Estimates, from a fitted model

For each compound: ML-estimated C11 [GPa]; ML-estimated formation energy [eV per atom]; ML-estimated coefficient of thermal conductivity [W/(m K)]
K3Br2F9 | 27 -1.82 0.79
Mn0.98Mg0.01Zn0.003Ca0.007CO3 | 220 -1.86 3.95
CeP2 | 160 -1.23 2.96
V0.83Cr0.17 | 250 -0.03 35.4
Pr5Zn2Rh2 | 78 -0.53 3.03
Mg1.85Zn0.15Ge | 110 -0.34 3.19
DyMn2SiGe | 190 -0.59 7.3
BaTiTeO6 | 190 -2.48 3.29
NdYV2O8 | 220 -3.17 6.7
MgC34O4 | 230 -0.12 27.6
AlCrCu2 (Fm-3m, No. 225) | 140 -0.11 38.6
Mg0.93P0.2O0.8 | 220 -2.61 6.5